Approximate values from a learned model for real and hypothetical materials (not simulated directly).

Te (10-10) [P3121] deposited on Ca3WO6 (10-1) [P21/c] by ML-r2SCAN+rVV10 with HSE06 band edges => VBO (Te − Ca3WO6) 3.08 eV
InSe (0001) [P63/mmc] deposited on MoSe2 (0001) [P63/mmc] by ML-r2SCAN+rVV10 with HSE06 band edges => VBO (InSe − MoSe2) -0.32 eV
Ga2O3 (100) [C2/m] deposited on AlGaAs2 (100) [P-4m2] [zincblende (110)] by ML-r2SCAN+rVV10 with HSE06 band edges => VBO (Ga2O3 − AlGaAs2) -3.21 eV
ZnSe (111)A [F-43m] deposited on AgScSe2 (10-10) [P-3m1] by ML-r2SCAN+rVV10 with HSE06 band edges => VBO (ZnSe − AgScSe2) -0.85 eV